Estimated by a model fitted to DFT

Q: What does ML-predicted r²SCAN+rVV10 give for SrSn (010) on K (110)?
A: The work of separation is 0.31 J/m².

Task: estimate the ML-predicted r²SCAN+rVV10 result for P63/mmc Cd(10-10) on P-6m2 MoP(10-11).
Answer: work of separation 2.25 J/m²